Machine-learning estimates, not calculations

formula  theory  remark  work of separation [J/m²]
orthorhombic NbB(001) covered by orthorhombic Fe$_{3}$C(010)  estimated r²SCAN+rVV10  -  5.24
Fm-3m La(110) on P6/mmm BaAg5(0001)  estimated r²SCAN+rVV10  -  2.13
tetragonal NiF$_{2}$(110) covered by hexagonal Pd$_{2}$Si(0001)  estimated r²SCAN+rVV10  this method failed a lab check: work of separation  0.89
Fdd2 Y3Ge5(011) on P4/mmm FeNi(100)  estimated r²SCAN+rVV10  -  3.03
BaF$_{2}$(111)/Os(0001) interface  estimated r²SCAN+rVV10  this method failed a lab check: a work of adhesion's change between two substrates  0.67
Fm-3m LaSb(100) on R-3c LaCuO3(10-14)  estimated r²SCAN+rVV10  -  2.1
bcc Mo(110) covered by cubic SrPd$_{2}$(100)  estimated r²SCAN+rVV10  -  3.04
P63/mmc Ru(10-10) on F-43m ZnSe(100)  estimated r²SCAN+rVV10  this method failed a lab check: work of separation  2.24
monoclinic TaAs$_{2}$(20$\bar{1}$) covered by hcp Lu(10$\bar{1}$0)  estimated r²SCAN+rVV10  -  3.26
tetragonal ThOSe(001) covered by fcc Cu(111)  estimated r²SCAN+rVV10  this method failed a lab check: work of separation  1.01
I-43d Y2C3(110) on Fm-3m LiI(110)  estimated r²SCAN+rVV10  this method failed a lab check: work of separation  0.83
P63/mcm Zr5Si3(10-10) on Pnma Ni2Si(100)  estimated r²SCAN+rVV10  -  4.38
monoclinic CoGe(001) covered by antifluorite Ir$_{2}$P(111)  estimated r²SCAN+rVV10  -  3.86
monoclinic NdSe$_{2}$(10$\bar{2}$) covered by anti-ThCr2Si2-type La$_{2}$BiO$_{2}$(103)  estimated r²SCAN+rVV10  this method failed a lab check: work of separation  1.29
I4/mcm Ta5Si3(110) on I4/mcm W5Si3(110)  estimated r²SCAN+rVV10  -  5.72
Fd-3m MgSc2S4(110) on Cc Ga2Se3(010)  estimated r²SCAN+rVV10  -  0.67